# Surrogate-model predictions for known or invented materials (not calculations)

Calculations on FeGa3VCa2O10 (P21/c, No. 14) with ML-r2SCAN+U yield a distance to the next conduction band of its spin of 0.00 eV.
Calculations on AuPt5 (Pmmn, No. 59) with ML-r²SCAN yield an interband ε2 (0.5 eV) of 155.
Calculations on NaSbN2 (I-42d, No. 122) with ML-r²SCAN yield a Young's modulus of 97 GPa.
Calculations on AgInScYI12 (R3m, No. 160) with ML-r2SCAN+rVV10 yield a predicted band gap with spin-orbit coupling of 0.74 eV.
With ML-r²SCAN, we obtain for GaSc4PSe2 (P2/m, No. 10) a states at Fermi level with spin-orbit coupling of 0.238 per eV per atom.
With ML-r²SCAN, we obtain for Hf17Li28N32 (Cm, No. 8) a net moment of 0.000 μB/atom.
With ML-r²SCAN, we obtain for La4Zn6Ga12IrPd8 (I-4) a width of hyperbolic range of 0.000 eV.
With ML-r²SCAN, we obtain for K2BiMoO8P (Ibca, No. 73) a highest phonon frequency of 1116 cm-1.
With ML-r²SCAN, we obtain for Mg12Ta12SnGe7Pt4 (Amm2, No. 38) an interband ε2 (0.5 eV) of 43.0.
With ML-r²SCAN, we obtain for Rh2Pt3Y (P6/mmm, No. 191) a resistivity times mean free path of 9.6 ×10⁻¹⁶ Ω m².
Calculations on Ni13Sc2 (P-1, No. 2) with ML-r²SCAN yield a magnetisation of 0.396 T.
With ML-r²SCAN, we obtain for Y2AuCa5 (I4/mcm, No. 140) a hydrostatic bulk modulus of 26 GPa.
Calculations on RbAg3Cd2 (Pma2) with ML-r²SCAN yield a states at Fermi level with spin-orbit coupling of 0.319 per eV per atom.
With ML-r²SCAN, we obtain for the (10-1) surface of Bi2Ti2O7 (P21) (from the bulk band edges) an electron affinity of 3.51 eV.
Calculations on BiPS4 (Ibca, No. 73) (at T = 300 K) with ML-r²SCAN yield a lattice thermal conductivity in 100 nm grains of 0.63 W/(m K).
With ML-r²SCAN, we obtain for CuFeZnZr3 (P4/mmm, No. 123) a least unscreened plasma energy over polarisations of 2.62 eV.
With ML-r²SCAN, we obtain for K5Ho4Sn4O16F (I-4) a largest thickness coupling k2 of 0.11 %.
With ML-r²SCAN, we obtain for Sr3ZrFeGe2Pd10 (Ima2, No. 46) a rms Fermi velocity of 3.18 ×10⁵ m/s.
Calculations on NH3Br (Pmna) with ML-r2SCAN+rVV10 yield a predicted least direct gap of 4.62 eV.
Calculations on Ga2ZnTe2Se2 (P1, No. 1) with ML-r2SCAN+rVV10 yield a transverse sound speed of 2.14 km/s.
Calculations on Ga8Si15Pd16 (P21212, No. 18) with ML-r²SCAN yield a cohesive energy of 4.49 eV/atom.
With ML-r²SCAN, we obtain for CuKAsO4 (I-4, No. 82) a predicted least direct gap slope with log volume of 0.41 eV.
Calculations on ZnCsO2 (C2/m, No. 12) with ML-r²SCAN yield a strongest infrared line of 478 cm-1.
With ML-r2SCAN+U, we obtain for Li2SrNiF6 (R3) a distance to the next conduction band of its spin of 0.02 eV.
With ML-r2SCAN+SOC, we obtain for Np2RbCsCl12 (P-1, No. 2) a conduction spin splitting of 0.0 meV.
Calculations on CaMnAs2O6 (R-3, No. 148) (at T = 300 K) with ML-r2SCAN+U yield a lattice thermal diffusivity of 1.22 mm²/s.
With ML-r²SCAN, we obtain for Ga2AsO2 (P-6m2, No. 187) an interband ε2 (3 eV) of 1.57.
Calculations on the CsS (011)/cubic La2O3 (110) interface with ML-r2SCAN+rVV10 with HSE06 band edges yield a conduction offset (film less substrate) of -1.24 eV.
With ML-r²SCAN, we obtain for Ga2Cu5Ge (Pbam, No. 55) an interband ε2 (2 eV) of 18.4.
Calculations on ZrAl2Si6 (P6/mmm, No. 191) with ML-r²SCAN yield an elastic constant (C11) of 209 GPa.
With ML-r²SCAN, we obtain for AlPd11Y (P4mm, No. 99) a colour CIELAB (L*) of 80.9.
Calculations on C20H18OS (P21) with ML-r2SCAN+rVV10 shifted to the HSE06 gap yield a birefringence at 589 nm of 0.32.